Estimates for ideal, clean interfaces

{"formula": "film of tetragonal Zr3Si(110) on bcc W(110)", "xc": "ML-r2SCAN+rVV10", "work of separation per unit area [J/m²]": 4.62}
{"formula": "film of bcc W(100) on rhombohedral RbLaO2(0001)", "xc": "ML-r2SCAN+rVV10", "remark": "this method failed a lab check: work of separation", "work of separation per unit area [J/m²]": 0.35}
{"formula": "film of fcc Rh(100) on TaN(10-11) [P-62m]", "xc": "ML-r2SCAN+rVV10", "work of separation per unit area [J/m²]": 4.39}
{"formula": "film of bcc W(100) on hexagonal TiSe(10-10)", "xc": "ML-r2SCAN+rVV10", "work of separation per unit area [J/m²]": 3.15}
{"formula": "film of hexagonal TaS2(0001) on rhombohedral RbDyO2(10-11)", "xc": "ML-r2SCAN+rVV10", "remark": "this method failed a lab check: work of separation", "work of separation per unit area [J/m²]": 0.47}
{"formula": "Ru(0001)/Ta-terminated Ta2N(10−11) (ε-Fe2N structure)", "xc": "ML-r2SCAN+rVV10", "remark": "this method has passed no lab check, and failed one on pairs that react", "interface separation energy [J/m²]": 5.41}
{"formula": "film of fcc Ag(111) on zinc-blende ZnTe(100)", "xc": "ML-r2SCAN+rVV10", "remark": "this method failed a lab check: work of separation", "work of separation per unit area [J/m²]": 0.87}
{"formula": "Zr(0001)/YF3(111) (β-YF3 structure)", "xc": "ML-r2SCAN+rVV10", "remark": "this method failed a lab check: a work of adhesion's change between two substrates", "interface separation energy [J/m²]": 1.29}
{"formula": "film of hexagonal NiAs(10-10) on α-Pt2Si(101)", "xc": "ML-r2SCAN+rVV10", "work of separation per unit area [J/m²]": 1.74}
{"formula": "film of tetragonal CuAl2(110) on WC-type MoP(0001)", "xc": "ML-r2SCAN+rVV10", "work of separation per unit area [J/m²]": 4.24}
{"formula": "film of CsCl-type TmTl(110) on orthorhombic ScGe(001)", "xc": "ML-r2SCAN+rVV10", "work of separation per unit area [J/m²]": 1.87}
{"formula": "film of B2 TbMg(100) on hexagonal Ta3AlC2(0001)", "xc": "ML-r2SCAN+rVV10", "work of separation per unit area [J/m²]": 3.29}
{"formula": "Ca(111)/Mo-terminated Mo2B(001) (CuAl2 structure)", "xc": "ML-r2SCAN+rVV10", "remark": "this method has passed no lab check, and failed one on pairs that react", "interface separation energy [J/m²]": 2.26}
{"formula": "film of cubic LaRh2(100) on TiO2(112) [I41/amd]", "xc": "ML-r2SCAN+rVV10", "remark": "this method failed a lab check: work of separation", "work of separation per unit area [J/m²]": 1.84}
{"formula": "film of orthorhombic Nb2B3(010) on cubic Rb2O(110)", "xc": "ML-r2SCAN+rVV10", "remark": "this method failed a lab check: work of separation", "work of separation per unit area [J/m²]": 1.5}
{"formula": "Fm-3m Co2FeSi(110) on Pm-3m TbMg(110)", "xc": "ML-r2SCAN+rVV10", "work of separation per unit area [J/m²]": 2.91}
{"formula": "film of B2 ErMg(110) on orthorhombic Rh2O3(001)", "xc": "ML-r2SCAN+rVV10", "remark": "this method failed a lab check: work of separation", "work of separation per unit area [J/m²]": 5.31}
{"formula": "film of L12 NbRh3(110) on cubic SrMg(100)", "xc": "ML-r2SCAN+rVV10", "work of separation per unit area [J/m²]": 3.33}
{"formula": "film of tetragonal YSi2(103) on monoclinic ZnAs2(010)", "xc": "ML-r2SCAN+rVV10", "remark": "this method failed a lab check: work of separation", "work of separation per unit area [J/m²]": 0.69}
{"formula": "Pt(111)/ZrSi(111) (FeB structure)", "xc": "ML-r2SCAN+rVV10", "remark": "this method has passed no lab check, and failed one on pairs that react", "interface separation energy [J/m²]": 4.56}
{"formula": "film of hexagonal Zr(10-10) on trigonal Ho2O2Se(0001)", "xc": "ML-r2SCAN+rVV10", "remark": "this method failed a lab check: work of separation", "work of separation per unit area [J/m²]": 2.31}
{"formula": "CuPd(110)/SrSnO3(001) (orthorhombic perovskite structure)", "xc": "ML-r2SCAN+rVV10", "remark": "this method failed a lab check: a work of adhesion's change between two substrates", "interface separation energy [J/m²]": 1.51}
{"formula": "film of orthorhombic Ag2SiO3(001) on orthorhombic BiF3(100)", "xc": "ML-r2SCAN+rVV10", "work of separation per unit area [J/m²]": 1.11}
{"formula": "film of delafossite PtCoO2(01-12) on tetragonal TeO2(110)", "xc": "ML-r2SCAN+rVV10", "remark": "this method failed a lab check: work of separation", "work of separation per unit area [J/m²]": 0.79}
{"formula": "Sr(111)/MoC(10−10) (tungsten carbide structure)", "xc": "ML-r2SCAN+rVV10", "remark": "this method has passed no lab check, and failed one on pairs that react", "interface separation energy [J/m²]": 2.47}
{"formula": "film of cubic CdF2(110) on orthorhombic LaCrO3(100)", "xc": "ML-r2SCAN+rVV10", "work of separation per unit area [J/m²]": 1.81}
{"formula": "film of cubic AlP(110) on chalcopyrite MgGeAs2(100)", "xc": "ML-r2SCAN+rVV10", "work of separation per unit area [J/m²]": 1}
{"formula": "P63/mmc CuS(0001) on Pnma PdGe(111)", "xc": "ML-r2SCAN+rVV10", "work of separation per unit area [J/m²]": 1.6}
{"formula": "film of hexagonal Ti2AlC(0001) on trigonal IrGe4(0001)", "xc": "ML-r2SCAN+rVV10", "work of separation per unit area [J/m²]": 4.24}
{"formula": "film of C15 MgCu2(110) on trigonal SiO2(01-11)", "xc": "ML-r2SCAN+rVV10", "remark": "this method failed a lab check: work of separation", "work of separation per unit area [J/m²]": 2.09}
{"formula": "R-3m PdCoO2(01-12) on I4/mmm Pt2Si(100)", "xc": "ML-r2SCAN+rVV10", "work of separation per unit area [J/m²]": 1.96}
{"formula": "CuAu(101)/InTaO4(−111) (wolframite structure)", "xc": "ML-r2SCAN+rVV10", "remark": "this method failed a lab check: a work of adhesion's change between two substrates", "interface separation energy [J/m²]": 0.96}